# Predictions of a model fitted to DFT for materials that may not exist (not first-principles results)

amorphous Nb–Sc–O–N (28 at.% Nb, 3.5 at.% Sc, 55.5 at.% O and 13 at.% N) was studied in ML-r2SCAN with HSE06's shift (remark: a learned potential made the glass; this method failed a lab check), where its estimated E_g (Tauc) equals 3.46 eV.

amorphous Te₁₉.₃Ti₁₁.₈B₂.₇O₆₆.₂ was studied in ML-r2SCAN with HSE06's shift (remark: a learned potential made the glass; this method failed a lab check), where its estimated E_g (Tauc) equals 3.61 eV.

amorphous Nb₁₇.₅Zr₇Ta₃.₃Al₂.₄O₆₉.₇ was studied in ML-r2SCAN with HSE06's shift (remark: a learned potential made the glass; this method failed a lab check), where its estimated E_g (Tauc) equals 4.28 eV.

amorphous Hf79Si11Al10 oxynitride with 20% N was studied in ML-r2SCAN with HSE06's shift (remark: a learned potential made the glass; this method failed a lab check), where its estimated E_g (Tauc) equals 4.15 eV.